Task: estimate the ML-r²SCAN+rVV10 result for In7Ga7HgTe4Se21 (P-3m1).
Answer: estimated band gap Eg 0.73 eV

Task: estimate the ML-r²SCAN+rVV10 result for Ba2IrZn (P-6m2).
Answer: estimated band gap Eg 0.00 eV

Task: estimate the ML-r2SCAN meta-GGA result for Mg2CuF6 (Pnnm).
Answer: estimated band gap Eg 1.39 eV

Task: estimate the ML-r²SCAN+rVV10 result for Cs2Mg2NpTe4 (C2/m).
Answer: estimated band gap Eg 0.62 eV